Machine-learning estimates for known or invented materials (not first-principles results)

We ran ML-r2SCAN+rVV10 on Rb3TlO2 (space group Pmmn) and found that its electron effective mass m* is 0.92 m_e.
We ran ML-r2SCAN+rVV10 on amorphous Hf43Y35Al22 oxide (remark: a learned potential made the glass) and found that its elastic modulus (E) is 135 GPa.
We ran ML-r²SCAN on hexagonal ZnSc$_4$C$_2$Sb (space group #187) and found that its E$_{form}$ is -0.65 eV atom⁻¹.
When tetragonal NdNaB$_2$S$_5$ (space group #111) is calculated with ML-r²SCAN, the E$_{form}$ is -1.15 eV atom⁻¹.
We ran ML-r²SCAN on a-Si$_{0.78}$Zn$_{0.18}$Al$_{0.04}$O$_{0.55}$N$_{0.83}$ (remark: a learned potential made the glass) and found that its total dielectric constant (electronic + ionic) is 8.1.
When tetragonal Tl$_2$AgLa (space group #139) is calculated with ML-r²SCAN, the predicted band-gap energy is 0.00 eV.
We ran ML-r²SCAN on monoclinic BiSn$_3$Se$_2$O$_{10}$ (space group #7) and found that its electron effective mass m* is 2.60 m_e.
We ran ML-r2SCAN+U and HSE06 on monoclinic FeYBa$_2$O$_5$ (space group #14) and found that its ε(0) is 17.8.
When a HfRu (110)/GaP (110) stack is calculated with ML-r2SCAN+rVV10 (remark: this method failed a lab check), the work of separation W$_{sep}$ is 2.84 J/m^2.
When cubic CsF (space group #221) is calculated with ML-r²SCAN (remark: without LO-TO splitting), the ω$_{max}$(Γ) is 135 cm⁻¹.
When P63mc Ru7B3(11-20) on P63/mmc GaS(0001) is calculated with ML-r2SCAN+rVV10 with HSE06 band edges (remark: this method failed a lab check), the Schottky barrier Φ$_n$ is 0.65 eV.
We ran ML-r2SCAN+rVV10 with HSE06 band edges on S vacancy in BaAu2GeS4 (space group Pban) (in the growth that favours it most) (remark: further charges may be stable) and found that its ΔH$_f$ (E$_F$ = E$_{VBM}$ + E$_g$/2) is 1.29 eV.
We ran ML-r2SCAN+rVV10 on BL Zn$_2$In$_2$S$_5$ (remark: this method failed a lab check) and found that its ideal work of separation is 0.521 J/m^2.
We ran ML-HSE06 on monoclinic Na$_2$S$_2$O$_5$ (space group #11) and found that its predicted band-gap energy is 5.18 eV.
We ran ML-r2SCAN with hybrid band edges on amorphous Y0.6Nb0.4O1.16N0.5 on 4H-SiC (remark: a learned potential made the glass; this method failed a lab check) and found that its electron barrier height is -0.59 eV.
When LiAlW2O8 (space group C2/c) is calculated with ML-DD-r2SCANH with spin-orbit coupling, the predicted band-gap energy is 6.15 eV.
We ran ML-r2SCAN+rVV10 on trigonal C$_2$H$_5$N$_5$ (space group #144) and found that its electron effective mass m* is 6.6 m_e.
We ran ML-HSE06 on substitutional Pd on the Ge site in tetragonal SnZn$_2$GeAs$_4$ (space group #82) (remark: further charges may be stable) and found that its acceptor level (0/1−) above E$_v$ is 0.47 eV.
We ran ML-r²SCAN on orthorhombic Pd$_3$Cu$_2$AlSe$_2$S$_4$ (space group #47) and found that its predicted band-gap energy is 0.00 eV.
When BePd on AlGaN2(0001) is calculated with ML-r2SCAN with HSE06 band edges (remark: this method failed a lab check), the Schottky barrier Φ$_n$ is 1.66 eV.
We ran ML-r²SCAN on a dilute Co solute in cubic Ga (space group #223) and found that its impurity solution energy relative to its pure element is 0.15 eV.
We ran ML-r²SCAN on Ba3P4 (space group P2) and found that its E$_{form}$ is -1.12 eV atom⁻¹.
We ran ML-HSE06 with spin–orbit coupling on the junction between In$_{0.5625}$Al$_{0.0625}$Ga$_{0.375}$As and In$_{0.25}$Ga$_{0.75}$Sb, coherently strained to (001)-oriented In$_{0.625}$Al$_{0.375}$As (remark: this method failed a lab check) and found that its valence band offset of the first layer with respect to the second layer is -0.90 eV.
We ran ML-r²SCAN on tetragonal AgRh$_2$Sc$_3$ (space group #123) and found that its E$_{form}$ is -0.80 eV atom⁻¹.